# Properties predicted by machine learning for known or invented materials

We ran ML-DFT-r2SCAN on Cu1 Mg14 Zn1 (I4/mcm) and found that its lowest plasmon is 11.1 eV. We ran ML-r2SCAN+U+rVV10 on ZrVO2Br2 (P-1) and found that its distance to the next conduction band of its spin is 0.06 eV. We ran ML-r2SCAN+U on Cd1 Ni4 O5 (Immm) and found that its Poisson ratio is 0.305. When C₁₅H₁₆N₂O₃Cr (P1̄) is calculated with ML-r2SCAN + spin-orbit coupling, the valence spin splitting coefficient α is 0.0000 eV Å. When As3 Fe4 O16 V1 (Cmm2) is calculated with ML-r2SCAN+U, the transverse sound speed is 4.47 km/s. When La3 N3 O4 Ti2 (Immm) is calculated with ML-r2SCAN + spin-orbit coupling, the valence spin splitting coefficient α is 0.0000 eV Å. We ran ML-r2SCAN+rVV10 on S1 Sb2 Y4 (I4̄2d) and found that its sunlight absorbed by an opaque piece is 55.2 %. We ran ML-r2SCAN+rVV10 on a Hf(101̄1) [P6₃/mmc]/ZrPtGe(100) [Pnma] stack and found that its contact potential is 0.31 eV. When Mo2 Nb1 O4 S4 Tc1 (Cmmm) is calculated with ML-r2SCAN+U, the minimum lattice thermal conductivity is 0.98 W/(m K). When Cl4 Rb1 Tl1 (I4₁/a) is calculated with ML-r2SCAN + spin-orbit coupling, the valence spin splitting coefficient α is 0.0000 eV Å. We ran ML-r2SCAN shifted to the HSE06 gap on F6 Na1 Ru1 (R3̄m) and found that its Abbe number is 21.8. We ran ML-DFT-r2SCAN on Cr4 Lu4 O26 S4 (P1̄) and found that its hydrostatic bulk modulus is 83 GPa. We ran ML-DFT-HSE06 on Al3 O14 Sb1 Si2 Zn3 (P321) and found that its predicted least direct gap is 5.18 eV. When Au1 Pt6 Si1 (I4̄2m) is calculated with ML-DFT-r2SCAN, the least unscreened plasma energy over polarisations is 4.17 eV. When Cs1 Mn1 Te1 (P4/nmm) is calculated with ML-r2SCAN+rVV10, the hydrostatic bulk modulus is 20 GPa. We ran ML-DFT-r2SCAN on YPt2Hf2 (I4/mmm) and found that its reflectance (633 nm) is 49.7 %.